ML-r²SCAN gives LaAu11Si in C2/m an imaginary part of the interband dielectric function at 0.5 eV of 91.
ML-r²SCAN predicts that SrAgGa₂S (strontium silver gallium sulfide) in Imm2, no. 44 has an imaginary part of the interband dielectric function at 0.5 eV of 19.2.
ML-r²SCAN gives Pr₅Ge₃B in P6₃/mcm, no. 193 an imaginary part of the interband dielectric function at 0.5 eV of 39.3.
ML-r²SCAN predicts that CaIr₆Ge₆ (calcium iridium germanide) in Immm, no. 71 has an imaginary part of the interband dielectric function at 0.5 eV of 27.8.
ML-r2SCAN+rVV10 gives Au₂PdSe₆ (gold palladium selenide) in C2/m, no. 12 an imaginary part of the interband dielectric function at 0.5 eV of 11.4.
ML-r²SCAN predicts that tricobalt tetraselenide (Co₃Se₄) in Cmmm, no. 65 has an imaginary part of the interband dielectric function at 0.5 eV of 19.5.
ML-r²SCAN predicts that Zn₃InGe₄O₁₂ in R3, no. 146 has an imaginary part of the interband dielectric function at 0.5 eV of 0.78.
ML-r²SCAN predicts that intermetallic Ag₈PtFe₂ in P2₁/m, no. 11 has an imaginary part of the interband dielectric function at 0.5 eV of 103.
ML-r²SCAN predicts that Sr₂Ti₂Zn₅CdPt₇ in R3̄m, no. 166 has an imaginary part of the interband dielectric function at 0.5 eV of 67.
ML-r²SCAN gives La2Pt3Au5 in Ibam an imaginary part of the interband dielectric function at 0.5 eV of 72.
ML-r²SCAN predicts that intermetallic Zn₄Ni₃Ga in R3̄m, no. 166 has an imaginary part of the interband dielectric function at 0.5 eV of 62.
ML-r²SCAN gives Sc8InAg6Pd4Pt2 in Pc an imaginary part of the interband dielectric function at 0.5 eV of 92.
ML-r²SCAN gives intermetallic MnAlTl₃Pd₁₄ in I4mm, no. 107 an imaginary part of the interband dielectric function at 0.5 eV of 81.
ML-r²SCAN gives Sc4MgRhCo2 in R-3m an imaginary part of the interband dielectric function at 0.5 eV of 46.
ML-r²SCAN gives CuPtO₄ (copper platinum oxide) in I4₁md, no. 109 an imaginary part of the interband dielectric function at 0.5 eV of 29.6.
ML-r²SCAN gives intermetallic Ti₆AuSn in Pm3̄, no. 200 an imaginary part of the interband dielectric function at 0.5 eV of 72.